Values estimated by a neural network for known or invented materials:

Ba4Ca4Cu5Fe3O22Y2 (Cmmm, No. 65)
functional: ML-r²SCAN+U
predicted bandgap: 0.00 eV